Approximate values: calculated results with some random noise added.

Using approximate HSE06, we find that the (+/−) CTL above the VBM for the vacancy–sodium complex (V_{S}–Na_{Zn}) in zinc-blende ZnS (F4̄3m) is about 1.41 eV.
The (+/0) CTL above the VBM that approximate PBE0 assigns to the yttrium–silicon complex (Y_{Al}–Si_{Al}) in w-aluminum nitride is about 5.99 eV.
Estimated (−/2−) CTL above the VBM for the vacancy–scandium complex (V_{Al}–Sc_{Al}) in wurtzite aluminum nitride (P6₃mc) (remark: Sc_Al–v_Al can rearrange into a lower defect) (approximate r2SCAN): about 2.33 eV.
The value we adopt for the approximate HSE06 (2+/+) CTL above the VBM of a vanadium interstitial in silicon-I is 0.43 eV.
Density functional theory with approximate r2SCAN puts the (0/2−) CTL above the VBM for the strontium–magnesium complex (Sr_{Hf}–Mg_{Hf}) in HZO (HfZrO₄) (Pc, ordered alloy phase) (remark: the host may rearrange around Mg_Hf–Sr_Hf(-2)) at 0.3 eV.
We report the approximate PBE0 (3+/+) CTL above the VBM for Nb on Hf's site next to S on O's site in monoclinic HfO2 (P21/c) (remark: a level of Nb_Hf–S_O may be missing) as about 1.72 eV.
If you need the (2−/4−) CTL above the VBM for Sn on Hf's site next to a vacancy of Hf in monoclinic HfO2 (P21/c) (remark: the host may rearrange around Sn_Hf–v_Hf(-2); Sn_Hf–v_Hf(-4) may not be converged; Sn_Hf–v_Hf can rearrange into a lower defect), approximate PBE0 gives 2.61 eV.
We consider C on O's site next to Mg on Si's site in α-quartz SiO2 (P3221) (remark: C_O–Mg_Si(+1) may not be converged), for which the approximate PBE0 (+/0) CTL above the VBM is about 4.79 eV.
Here the (2+/+) CTL above the VBM for a substitutional lanthanum impurity at the hafnium site (La_{Hf}) in monoclinic hafnia (P2₁/c) (remark: the host may rearrange around La_Hf(+1); the host may rearrange around La_Hf(+2)) is given by approximate PBE0 as 0.1 eV.
Approximate r2SCAN (−/2−) CTL above the VBM for the fluorine–yttrium complex (Fᵢ–Y_{Ca}) in fluorite calcium fluoride (remark: the host may rearrange around Y_Ca–F_i(-1); the host may rearrange around Y_Ca–F_i(-2)): 8.4 eV.
The (0/−) CTL above the VBM obtained with approximate HSE06 for the fluorine–aluminum complex (F_{O}–Al_{La}) in hexagonal lanthana (P3̄m1) (remark: a level of Al_La–F_O(-1) may be missing) is about 4.96 eV.
